Note: every value here is a machine-learned estimate of the named method's result; none was calculated or measured. Some random noise has been added.

Q: What is the surrogate r2SCAN+rVV10 work of separation after relaxation for YB6 (111) covered first with zirconium impurities at 6.1e14 cm⁻² and then with CuAu (101) (remark: this method has passed no lab check, and failed one on pairs that react)? A: about 2.9 J/m^2.
Our surrogate HSE06 estimate of the neutral-interstitial binding energy for interstitial zinc bound to a vacancy whose nearest neighbours include three Al in diamond-cubic Ge (Fd-3m) is 3.1 eV.
Entry for zinc on a host lattice site at the buried interface of ScSi (CrB type)-covered Si (111) (remark: an idealized interface): surrogate r2SCAN minimum segregation energy (interface minus semiconductor interior, at the most favourable site) = -1.58 eV.
Applied to germanium on the Mo sublattice directly beside the Zn_Mo substitutional defect in 1L-MoSe2 (remark: all defects neutral), surrogate HSE06 gives the pairwise binding energy as about 0.9 eV.
Within the surrogate HSE06 approximation, the neutral-interstitial binding energy for the Cr_i defect attached to a complex of one vacancy and two Te on adjoining lattice sites in α-Ge takes the value 2.0 eV.
The interfacial dopant segregation energy that surrogate r2SCAN assigns to a single magnesium atom replacing Si sitting between the HfRh (relaxed from COD 1522742) film and the Si (111) surface (remark: an idealized interface) is -3.3 eV.
Surrogate HSE06 puts the binding energy (positive if they attract) (between neutral defects) for the (Cl_F + Mn_Ca) complex in calcium difluoride (Fm3̄m, No. 225) at 0.6 eV.
System: arsenic occupying one Si site at the interface between ScSn2 and Si (110) (remark: an idealized interface); functional: surrogate r2SCAN; best-site segregation energy: -0.9 eV.
The binding energy Eb for neutral pair from neutral constituents (positive if bound) obtained with surrogate HSE06 for the Sn–C complex (Sn_Sr–C_i) in tetragonal strontium titanate (I4/mcm, No. 140) is 2.9 eV.
The surrogate HSE06 functional places the binding energy (positive if they attract) (between neutral defects) for Cl on Ge's site next to interstitial H in diamond-cubic Ge (Fd-3m) at about 2.25 eV.
